ML-r²SCAN gives Sn3Mg4NaP7 in P-3m1, No. 164 (T = 300 K) an isotopically pure lattice thermal conductivity of 3.6 W/(m K). ML-r²SCAN gives IrRb2F6 in P-3m1, No. 164 (T = 300 K) an isotopically pure lattice thermal conductivity of 0.98 W/(m K). ML-r²SCAN gives Sn2AsP3N8 in Cmm2, No. 35 (T = 300 K) an isotopically pure lattice thermal conductivity of 6.1 W/(m K). ML-r2SCAN+rVV10 gives MgTlBr3 in Pnma, No. 62 (T = 300 K) an isotopically pure lattice thermal conductivity of 0.61 W/(m K).